# Values estimated by a neural network for real and hypothetical materials (not simulated directly)

Q: What does ML-DFT (r2SCAN) give for Pt3NiMn4TiSc (F-43m)?
A: The heat of formation is -0.65 eV/atom.